Machine-learning estimates, not calculations

[ML-predicted HSE06] bixbyite In2O3 in Ia-3, Nb on In's site next to Nb on In's site: binding energy (positive if they attract) (Nb_In(+2) + Nb_In(+2) → Nb_In–Nb_In(+4)) = -1.1 eV
[ML-estimated HSE06] zircon-type hafnium(IV) silicate, germanium–vacancy defect pair (Ge(Si)–v(Hf)): binding energy (positive if they attract) (Ge_Si(0) + v_Hf(+1) → Ge_Si–v_Hf(+1)) = 0.47 eV
[estimated HSE06] rhombohedral LaAlO3 in R-3c, Cl on O's site next to K on La's site: binding energy (positive if they attract) (Fermi level at the conduction band's bottom) = 0.57 eV
[surrogate HSE06] α-Al2O3 in R-3c, F on O's site next to interstitial Li: binding energy (positive if they attract) (F_O(-1) + Li_i(+1) → F_O–Li_i(0)) = 1.44 eV
[ML-estimated HSE06] zinc-blende aluminium arsenide in F-43m, no. 216, chlorine–silicon defect pair (Cl(As)–Si(Al)): binding energy (positive if they attract) (Cl_As(+1) + Si_Al(+1) → Cl_As–Si_Al(+2)) = -0.21 eV
[ML-HSE06] 4H-carborundum in P63mc, no. 186, vacancy–chromium defect pair (v(Si)–Cr(i)): binding energy (positive if they attract) (v_Si(-2) + Cr_i(0) → v_Si–Cr_i(-2)) = 4.86 eV
[estimated HSE06] h-BN in P63/mmc, P on N's site next to Si on B's site: binding energy (positive if they attract) (P_N(0) + Si_B(-1) → P_N–Si_B(-1)) = 1.24 eV
[estimated HSE06] magnesium monoxide (MgO) in Fm-3m, no. 225, arsenic–titanium defect pair (As(Mg)–Ti(Mg)): binding energy (positive if they attract) (As_Mg(-1) + Ti_Mg(0) + e⁻ → As_Mg–Ti_Mg(-2)) = 0.9 eV
[surrogate HSE06] beta-Ga2O3 in C2/m, F on O's site next to Zr on Ga's site: binding energy (positive if they attract) (between neutral defects) = -0.62 eV
[ML-predicted HSE06] zinc-blende GaSb in F-43m, interstitial Cl next to interstitial F: binding energy (positive if they attract) (Cl_i(+1) + F_i(-1) → Cl_i–F_i(0)) = 0.65 eV
[surrogate HSE06] HfO2 in Pca21, Nb on Hf's site next to Si on Hf's site: binding energy (positive if they attract) (Nb_Hf(-2) + Si_Hf(-2) → Nb_Hf–Si_Hf(-4)) = -0.23 eV
[estimated HSE06] wurtzite GaN in P63mc, Na on Ga's site next to interstitial Cr: binding energy (positive if they attract) (Na_Ga(-1) + Cr_i(+2) → Na_Ga–Cr_i(+1)) = 3.18 eV
[surrogate HSE06] zinc-blende GaAs in F-43m, In on Ga's site next to Na on Ga's site: binding energy (positive if they attract) (Fermi level at the conduction band's bottom) = -0.05 eV
[ML-estimated HSE06] rutile (titanium(IV) oxide), fluorine–silicon defect pair (F(O)–Si(Ti)): binding energy (positive if they attract) (Fermi level at mid-gap) = 0.05 eV
[surrogate HSE06] zincite (zinc monoxide), germanium–zinc defect pair (Ge(Zn)–Zn(i)): binding energy (positive if they attract) (Ge_Zn(0) + Zn_i(+2) → Ge_Zn–Zn_i(+2)) = 0.73 eV
[ML-estimated HSE06] rutile germanium oxide in P42/mnm, no. 136, hydrogen–manganese defect pair (H(i)–Mn(i)): binding energy (positive if they attract) (H_i(+1) + Mn_i(0) → H_i–Mn_i(+1)) = 0.57 eV
[surrogate HSE06] wurtzite aluminium nitride, beryllium–tungsten defect pair (Be(Al)–W(Al)): binding energy (positive if they attract) (Be_Al(-1) + W_Al(0) → Be_Al–W_Al(-1)) = 0.16 eV
[estimated HSE06] ceria (CeO2) in Fm-3m, Ga on O's site next to Si on Ce's site: binding energy (positive if they attract) (Ga_O(+1) + Si_Ce(0) → Ga_O–Si_Ce(+1)) = 2.04 eV
[ML-HSE06] hafnium zirconate (HfZrO4) in Pc, no. 7, indium–scandium defect pair (In(Hf)–Sc(Zr)), an ordered alloy: binding energy (positive if they attract) (In_Hf(0) + Sc_Zr(0) → In_Hf–Sc_Zr(0)) = 0.81 eV
[ML-HSE06] α-germanium, hafnium–fluorine defect pair (Hf(Ge)–F(i)): binding energy (positive if they attract) (Hf_Ge(0) + F_i(-1) → Hf_Ge–F_i(-1)) = 0.59 eV
[ML-HSE06] CuAu-I ordered InGaAs2, vacancy–vacancy defect pair (v(In)–v(In)), an ordered alloy: binding energy (positive if they attract) (between neutral defects) = 1.22 eV
[ML-HSE06] alpha-quartz SiO2 in P3221, Ga on O's site next to interstitial H: binding energy (positive if they attract) (Ga_O(-1) + H_i(+1) → Ga_O–H_i(0)) = 3.19 eV
[ML-predicted HSE06] 2H-tungsten(IV) selenide, zirconium–vacancy defect pair (Zr(W)–v(W)): binding energy (positive if they attract) (Zr_W(-1) + v_W(0) → Zr_W–v_W(-1)) = 1.14 eV
[ML-estimated HSE06] beta-Si3N4 in P63/m, Be on Si's site next to Mg on Si's site: binding energy (positive if they attract) (between neutral defects) = 1.29 eV